Machine-learning estimates, not calculations

With estimated r2SCAN+rVV10, we obtain for Ti3B4(001) on Hf3Te2(001) an ideal work of separation of 1.38 J m-2. Calculations on Ti5Se4(110) on Bi12GeO20(110) with estimated r2SCAN+rVV10 (remark: this method failed a lab check: work of separation) yield an ideal work of separation of 1.24 J m-2. With estimated r2SCAN+rVV10, we obtain for Fm-3m Au(110) on P-3m1 Ac2O3(01-11) (remark: this method failed a lab check: work of separation) an ideal work of separation of 1.37 J m-2. Calculations on Ta2C(01-11) on LaMg(110) with estimated r2SCAN+rVV10 yield an ideal work of separation of 2.57 J m-2. Calculations on MnTe(10-10) on YTaO4(010) with estimated r2SCAN+rVV10 yield an ideal work of separation of 0.32 J m-2. With estimated r2SCAN+rVV10, we obtain for Ti2O3(0001) on RuAl(100) an ideal work of separation of 3.58 J m-2. With estimated r2SCAN+rVV10, we obtain for P6422 TaSi2(10-10) on P4/mmm MnPt(101) an ideal work of separation of 3.23 J m-2. With estimated r2SCAN+rVV10, we obtain for TiAlN2(110) [rock salt (100)] on TaN(11-20) [P-62m] an ideal work of separation of 3.43 J m-2. Calculations on TiO2(100) [P42/mnm] on MnF2(100) with estimated r2SCAN+rVV10 yield an ideal work of separation of 0.87 J m-2. With estimated r2SCAN+rVV10, we obtain for Sm2O2S(0001) on Rb2PtCl6(111) an ideal work of separation of 0.56 J m-2. With estimated r2SCAN+rVV10, we obtain for Pd2B(101) on trigonal GeO2(10-10) (remark: this method failed a lab check: work of separation) an ideal work of separation of 2.9 J m-2. Calculations on P4/mcc NbTe4(100) on Fm-3m Mg2Ge(110) with estimated r2SCAN+rVV10 (remark: this method failed a lab check: work of separation) yield an ideal work of separation of 0.9 J m-2. With estimated r2SCAN+rVV10, we obtain for ScB12(100) on Bi2TeO6(010) (remark: this method failed a lab check: work of separation) an ideal work of separation of 2.79 J m-2. Calculations on Cu3Sn(100) on K3Sb(0001) with estimated r2SCAN+rVV10 (remark: this method failed a lab check: work of separation) yield an ideal work of separation of 0.77 J m-2. Calculations on Cmcm ScGe2(001) on P4/nmm CaHBr(001) with estimated r2SCAN+rVV10 (remark: this method failed a lab check: work of separation) yield an ideal work of separation of 0.35 J m-2. With estimated r2SCAN+rVV10, we obtain for NbAs(001) on Ir2Si(001) an ideal work of separation of 4.12 J m-2. With estimated r2SCAN+rVV10, we obtain for Ba3MgNb2O9(0001) on hexagonal BN(0001) an ideal work of separation of 0.51 J m-2. With estimated r2SCAN+rVV10, we obtain for K2SnCl6(111) on InSe(0001) [P63/mmc] an ideal work of separation of 0.23 J m-2. With estimated r2SCAN+rVV10, we obtain for Pm-3m Pd3Sn(100) on P-6m2 MoC(10-10) an ideal work of separation of 4.57 J m-2. With estimated r2SCAN+rVV10, we obtain for TiC(100) on ZnIn2Te4(001) (remark: this method failed a lab check: work of separation) an ideal work of separation of 0.9 J m-2. Calculations on Ni3Si(110) on CuAlTe2(110) with estimated r2SCAN+rVV10 (remark: this method failed a lab check: work of separation) yield an ideal work of separation of 2.48 J m-2. Calculations on the TaN-terminated Ta2N(−12−11)–Ba(110) interface with estimated r2SCAN+rVV10 (remark: this method has passed no lab check, and failed one on pairs that react) yield an ideal work of separation of 1.69 J m-2. With estimated r2SCAN+rVV10, we obtain for Zr3AlN(021) on VB(010) an ideal work of separation of 4.64 J m-2. Calculations on Co2Si(100) on FeNi3(100) with estimated r2SCAN+rVV10 yield an ideal work of separation of 5.13 J m-2.